Estimates for ideal, clean interfaces

| formula | functional | remark | result |
|---|---|---|---|
| Al(001) on a Ti-terminated Ti3AlC2(0001) (312 MAX type) substrate | surrogate r²SCAN+rVV10 | this method has passed no lab check, and failed one on pairs that react | interfacial cleavage energy 3.99 J m-2 |
| Al3Sc(111) on a Nb-terminated Nb2AlC(0001) (211 MAX type) substrate | surrogate r²SCAN+rVV10 | this method has passed no lab check, and failed one on pairs that react | interfacial cleavage energy 3.93 J m-2 |
| TaN(10-11) [P-6m2]/HoTe(100) | surrogate r²SCAN+rVV10 | - | work of separation (WoS) 2.25 J m-2 |
| In(101)/LaMg2(111) | surrogate r²SCAN+rVV10 | - | work of separation (WoS) 2.27 J m-2 |
| Ag(111)/BaHfN2(001) | surrogate r²SCAN+rVV10 | this method failed a lab check: work of separation | work of separation (WoS) 0.85 J m-2 |
| ScAl3(110)/PbZrO3(100) | surrogate r²SCAN+rVV10 | this method failed a lab check: work of separation | work of separation (WoS) 1.18 J m-2 |
| TaIr3(100)/Sc5Si3(10-10) | surrogate r²SCAN+rVV10 | - | work of separation (WoS) 5.2 J m-2 |
| Ta4AlC3(0001)/NbP(101) | surrogate r²SCAN+rVV10 | - | work of separation (WoS) 4.26 J m-2 |
| NiAs(10-10)/WSi2(001) | surrogate r²SCAN+rVV10 | - | work of separation (WoS) 1.89 J m-2 |
| InP(110)/RuIn3(101) | surrogate r²SCAN+rVV10 | - | work of separation (WoS) 1.62 J m-2 |
| Ti2InN(0001)/MgO2H2(0001) | surrogate r²SCAN+rVV10 | this method failed a lab check: work of separation | work of separation (WoS) 0.46 J m-2 |
| HfN(100)/ScAs(100) | surrogate r²SCAN+rVV10 | - | work of separation (WoS) 1.59 J m-2 |
| BaNb4O6(100)/SiSe2(110) | surrogate r²SCAN+rVV10 | this method failed a lab check: work of separation | work of separation (WoS) 0.48 J m-2 |
| Cs2PbCl6(100)/Te(10-10) | surrogate r²SCAN+rVV10 | - | work of separation (WoS) 0.15 J m-2 |
| P-3m1 Ni2In3(0001) on R-3m Sb(0001) | surrogate r²SCAN+rVV10 | - | work of separation (WoS) 1.15 J m-2 |
| ZnGeO3(0001)/Bi2Se3(0001) | surrogate r²SCAN+rVV10 | - | work of separation (WoS) 0.45 J m-2 |
| Na(110)/YTaO4(001) | surrogate r²SCAN+rVV10 | this method failed a lab check: work of separation | work of separation (WoS) 0.7 J m-2 |
| YSe(100)/tetragonal GeO2(100) | surrogate r²SCAN+rVV10 | this method failed a lab check: work of separation | work of separation (WoS) 2.31 J m-2 |
| SrCaGe(001)/AgLaOS(001) | surrogate r²SCAN+rVV10 | - | work of separation (WoS) 2.01 J m-2 |
| ThRh3(100)/CaAg(001) | surrogate r²SCAN+rVV10 | - | work of separation (WoS) 2.9 J m-2 |
| NbO(100)/Sr3As4(110) | surrogate r²SCAN+rVV10 | this method failed a lab check: work of separation | work of separation (WoS) 1.89 J m-2 |
| MgO2H2(0001)/CaSc2O4(100) | surrogate r²SCAN+rVV10 | - | work of separation (WoS) 0.86 J m-2 |
| Cu3Al(100)/YZn(100) | surrogate r²SCAN+rVV10 | - | work of separation (WoS) 2.75 J m-2 |
| TaC(100)/SrPd5(10-10) | surrogate r²SCAN+rVV10 | - | work of separation (WoS) 2.64 J m-2 |
| R-3m MoB2(10-11) on P63/m Nb3Se4(11-20) | surrogate r²SCAN+rVV10 | - | work of separation (WoS) 1.92 J m-2 |
| I41md TaP(103) on P63/mcm Zr5Al3C(10-11) | surrogate r²SCAN+rVV10 | - | work of separation (WoS) 3.19 J m-2 |
| Fm-3m Ir2P(111) on Fm-3m Ag(111) | surrogate r²SCAN+rVV10 | - | work of separation (WoS) 2.5 J m-2 |
| Rh2P(110)/PtTe(0001) | surrogate r²SCAN+rVV10 | - | work of separation (WoS) 1.47 J m-2 |
| HfMo2(111)/Ho(10-10) | surrogate r²SCAN+rVV10 | - | work of separation (WoS) 3.75 J m-2 |
| WP2(010)/Cu(110) | surrogate r²SCAN+rVV10 | - | work of separation (WoS) 2.23 J m-2 |
| HfMo2(110)/ThNi2(10-10) | surrogate r²SCAN+rVV10 | - | work of separation (WoS) 4.92 J m-2 |
| Ta5B6(010)/PtSe2(0001) | surrogate r²SCAN+rVV10 | - | work of separation (WoS) 1.15 J m-2 |